A fitted model's guesses for possibly hypothetical materials (not simulated directly)

ML-r2SCANh run on BaAg2O4 (space group I4_1/a) (remark: without LO-TO splitting) finished: highest zone-center phonon frequency = 611 cm⁻¹
ML-r2SCAN meta-GGA run on amorphous SiO2/HfO2 gate stack with 75% Ra–25% Eu oxide dipole layer (remark: a learned potential made the glass; this method failed a lab check; the HfO2 is largely crystalline) finished: threshold shift = -1.036 V
ML-r2SCAN+rVV10 with HSE06 band edges run on film of CuPd(110) on polar orthorhombic hafnia-type HfO2(100) finished: electron barrier = 2.21 eV
ML-r2SCAN+rVV10 run on amorphous Sn58Ga34Zn5In3 oxide (remark: a learned potential made the glass) finished: density = 6.22 g/cm³
ML-r2SCAN meta-GGA run on Au12Sb2H5 (space group Pmm2) finished: estimated band gap = 0.00 eV
ML-r2SCAN+rVV10 run on amorphous lead-antimony-sulfur (13 at.% Pb, 51 at.% Sb and 36 at.% S) (remark: a learned potential made the glass) finished: Young's modulus = 26.3 GPa
ML-r2SCAN+U run on NiSO2 (space group P1) finished: shear modulus = 25.6 GPa
ML-r2SCAN+rVV10 run on RbAg2ScCl6 (space group P-1) finished: formation energy = -1.71 eV per atom
ML-r2SCAN with hybrid band edges run on a-Al0.7Ho0.3O1.5/GaN gate stack (remark: a learned potential made the glass; this method failed a lab check; 4f levels left out) finished: electron barrier = 2.16 eV
an ML model of a dielectric-dependent hybrid+SOC run on K0.5Ag0.5TaO3/NaSbO3 on PrScO3(001) (remark: this method failed a lab check) finished: electron barrier from the first layer into the second = -1.42 eV
ML-r2SCAN with HSE06 band edges run on Ca5Al2P6 (space group Pbam), C atom occupying a P lattice site (remark: further charges may be stable) finished: transition level above valence band (0/-1) = 0.50 eV
ML-r2SCAN+rVV10 run on H3C6SBr3NCl (space group P1) finished: hole mass = 4.4 m_e
ML-r2SCAN+rVV10 run on amorphous Co71Ti19Si10 oxide (remark: a learned potential made the glass) finished: formation energy = -2.20 eV/atom
ML-r2SCAN meta-GGA run on a-Y14.4Ta12.6Si9O49.2N14.7 (remark: a learned potential made the glass) finished: formation energy = -2.80 eV/atom
ML-r2SCAN, without spin-orbit coupling, over all directions run on Ba2SnO4 (space group P42/ncm) finished: mean electron effective mass = 0.41 electron masses
ML-RPBE run on NbOCl2 (021) surface (space group C2) finished: adsorption energy of O by RPBE = 1.59 eV
ML-r2SCAN+rVV10 run on As4S5 (space group P2_1/m) (remark: without LO-TO splitting) finished: highest zone-center phonon frequency = 405 cm⁻¹
ML-HSE06 hybrid DFT run on Mg2TiO4 (space group Fd-3m), Li atom occupying a Mg lattice site (remark: further charges may be stable) finished: transition level above valence band (0/-1) = 0.70 eV
ML-r2SCAN meta-GGA run on Ca8Y2Ni4SnGe (space group I4_1md) finished: plasma frequency = 1.88 eV
ML-r2SCAN meta-GGA run on HgAl2O4 (space group P63mc), at 300 K finished: isotopically pure lattice thermal conductivity = 6.3 W/(m K)
ML-r2SCAN meta-GGA run on Sr3CaO4 (space group Cmmm), evaluated at temperature T = 300 K finished: isotopically pure lattice thermal conductivity = 6.8 W/(m K)
ML-r2SCAN+U run on ZnNiHfO4 (space group Fmm2) finished: formation energy = -2.43 eV per atom
ML-r2SCAN+rVV10 run on Zn10Te2Se3O5 (space group Cm) finished: shear modulus = 30.8 GPa
ML-r2SCAN meta-GGA run on amorphous La58Sb42 oxide (remark: a learned potential made the glass) finished: formation energy = -2.80 eV/atom